Provenance: each value below was estimated by a machine-learned model emulating the named method, and none was calculated or measured. Some random noise has been added.

Applied to a single C interstitial at the Sc3Si5/Si(001) interface (remark: an idealized interface), surrogate r2SCAN gives the bulk-to-interface transfer energy (dopant energy at the best interface site minus that in the semiconductor) as -2.6 eV.
The surrogate r2SCAN value of the interfacial segregation energy for the Sn_Si substitutional defect at the plane of contact between TiCu (relaxed from COD 1524654) and Si(001) (remark: an idealized interface) is -0.8 eV.
Surrogate r2SCAN | the Ru interstitial at the NiSi (MnP type)/Ge(001) interface (remark: an idealized interface) | dopant segregation energy (best interface site relative to the semiconductor interior, negative if the interface is preferred) | -2.8 eV
Evaluating the segregation energy (best interface site versus semiconductor bulk, negative values favour pile-up) for an interface between Sb and Ge(001) containing a single Pt interstitial (remark: an idealized interface) with surrogate r2SCAN gives -2.2 eV.
The interfacial dopant segregation energy obtained with surrogate r2SCAN for the Al_i defect at the interface that Si(001) forms with NbCo2Ga (remark: an idealized interface) is about -2.1 eV.
For the bulk-to-interface segregation energy of interstitial Sc at the interface between Re (hcp) and Si(110) (remark: an idealized interface), surrogate r2SCAN yields -2.4 eV.
We report the surrogate r2SCAN segregation energy for interstitial Ta at the interface that SiGe(001) forms with Li (remark: an idealized interface) as -1.73 eV.
Turning to O at an interstitial site at the junction of amorphous HfSiO4 and Si(001) (remark: an idealized interface; a learned potential made the glass), the surrogate r2SCAN segregation energy (energy change on moving the dopant from inside the semiconductor to its most stable interface site) amounts to -1.3 eV.
With exchange and correlation described by surrogate r2SCAN, the minimum segregation energy (interface minus semiconductor interior, at the most favourable site) for a single Cu interstitial sitting between the TiPt8 film and the Si(110) surface (remark: an idealized interface) is -1.34 eV.
Question: For the Na_i defect at the Si(001) face beneath a layer of amorphous AlO1.29N0.14 (remark: an idealized interface; a learned potential made the glass), what is the segregation energy (final minus initial energy as the dopant leaves the semiconductor interior for the best interface site) in surrogate r2SCAN? Answer: -2.9 eV.
For a system consisting of substitutional Te sitting between the YSe film and the Si(001) surface (remark: an idealized interface), the surrogate r2SCAN bulk-to-interface transfer energy (dopant energy at the best interface site minus that in the semiconductor) is about -1.59 eV.
For a system consisting of Bi on the Ge sublattice sitting between the Tl film and the Ge(001) surface (remark: an idealized interface), the surrogate r2SCAN best-site segregation energy is -1.4 eV.
The value we adopt for the surrogate r2SCAN segregation energy per dopant atom of a single N atom replacing Si where Na meets SiGe(110) (remark: an idealized interface) is -2.3 eV.
Turning to substitutional N at the junction of Pt2Ga3 (relaxed from COD 7221119) and Ge(001) (remark: an idealized interface), the surrogate r2SCAN dopant segregation energy amounts to -1.87 eV.
If you need the segregation energy (final minus initial energy as the dopant leaves the semiconductor interior for the best interface site) for the Cr interstitial at the interface of V (bcc) on SiGe(110) (remark: an idealized interface), surrogate r2SCAN gives -2.67 eV.
